Surrogate-model predictions for possibly hypothetical materials:

[ML-r2SCAN, quasi-harmonic to first order] YLiO2 (space group P63/mmc): r2SCAN-calculated average linear thermal expansivity at T = 300 K = 12.1 10⁻⁶/K
[ML-r²SCAN] CoNi2Rh (space group Cmmm, No. 65): average linear thermal expansion coefficient at 300 K = 11.2 10⁻⁶/K
[ML-r²SCAN] Zn4Cu7Si6 (space group Im-3m, No. 229): average linear thermal expansion coefficient at 300 K = 17.2 10⁻⁶/K
[ML-r2SCAN+rVV10] Mg4TeSe3 (space group R3m): average linear thermal expansion coefficient at 300 K = 5.4 10⁻⁶/K
[ML-r2SCAN+rVV10, quasi-harmonic to first order] Zr2Ge (space group P63/mmc, No. 194): r2SCAN-calculated average linear thermal expansivity at T = 300 K = 7.7 10⁻⁶/K
[ML-r2SCAN, quasi-harmonic to first order] Na2PtCuPd4Ge2 (space group I4/mmm, No. 139): r2SCAN-calculated average linear thermal expansivity at T = 300 K = 17.1 10⁻⁶/K
[ML-r2SCAN, quasi-harmonic to first order] Ca4CoGa3 (space group Pmm2): r2SCAN-calculated average linear thermal expansivity at T = 300 K = 16.8 10⁻⁶/K
[ML-r2SCAN+rVV10] Ti13S24 (space group P-1, No. 2): average linear thermal expansion coefficient at 300 K = 14.2 10⁻⁶/K
[ML-r2SCAN, quasi-harmonic to first order] Zr3N4 (space group I4/mmm, No. 139): r2SCAN-calculated average linear thermal expansivity at T = 300 K = 7.3 10⁻⁶/K
[ML-r²SCAN] GeAu (space group Fm-3m, No. 225): average linear thermal expansion coefficient at 300 K = 19.6 10⁻⁶/K
[ML-r²SCAN] W2PdC (space group P63/mmc, No. 194): average linear thermal expansion coefficient at 300 K = 6.6 10⁻⁶/K
[ML-r²SCAN] HfTi3As4 (space group Pm-3m, No. 221): average linear thermal expansion coefficient at 300 K = 10.2 10⁻⁶/K
[ML-r²SCAN] BiZn2O3(OH)3 (space group P21/m): average linear thermal expansion coefficient at 300 K = 12.0 10⁻⁶/K
[ML-r2SCAN+rVV10] YbSiAs2 (space group I-42d, No. 122): average linear thermal expansion coefficient at 300 K = 11.3 10⁻⁶/K
[ML-r2SCAN, quasi-harmonic to first order] LiY2Hf3Si4 (space group R-3m): r2SCAN-calculated average linear thermal expansivity at T = 300 K = 8.8 10⁻⁶/K
[ML-r2SCAN, quasi-harmonic to first order] OsRh2Ir3 (space group C2/m, No. 12): r2SCAN-calculated average linear thermal expansivity at T = 300 K = 6.7 10⁻⁶/K